Estimates, from a fitted model

For each compound: ML-estimated C_44 [GPa]; ML-estimated mean atomic volume [Å³]
YAgSe2 = 24.9 24.8
SrPtF6 = 20.8 14.33
Rb0.5Na0.5BrO3 = 13.2 16.79
SrLiF3 = 50 11.68
Be0.98Cd0.02Te (space group F-43m) = 53 22.3
F = 1.66 15.15
K3RbCr2Te2O12 = 28.5 14.84
LuZr2Co2C = 56 15.95
Be0.1Zn0.9S = 36.6 19.23
TaTlTi (space group Im-3m) = 54 19.09
LaAl2Ru2C = 69 16.32
Cs2NaCoF5 = 15.1 18.00
CoIrPd = 121 13.37
As0.9Sn0.1 = 24.5 23.2
CrCl = 16.1 19.60
Rh5Ge3 = 79 14.03
BaNi3GeF12 = 29.3 12.61
GeC = 178 11.92
MgB12 = 207 7.66
Ni54Mn23S23 = 59 12.90
Dy2Hf2S7 = 45.5 21.2
Rb3Mn2Br7 = 5.1 33.1
Lu0.6Pr0.4VO4 = 44.3 13.70
CsRbI2 = 4.68 48.2